Machine-learning estimates, not calculations

Crystal; System; Theory; Remark; Result
4H-SiC; nearest-neighbor N(Si)–As(C) pair; ML-hybrid DFT (HSE06); shallow levels aren't counted; trap depth E_c − E_t (0/+1) 1.48 eV
Si; nearest-neighbor Ni(i)–Cr(i) pair; ML-predicted hybrid DFT (HSE06); -; E_bind (neutral defects, isolated defects minus complex) 0.3 eV
θ-Al2O3; nearest-neighbor Y(Al)–Ta(Al) pair; estimated hybrid DFT (HSE06); shallow levels aren't counted; trap level E_t − E_v (+1/+2) 4 eV
m-HfO2; nearest-neighbor Vac(Hf)–Y(Hf) pair; ML-predicted hybrid DFT (HSE06); shallow levels aren't counted; trap level E_t − E_v (−5/−3) 2.42 eV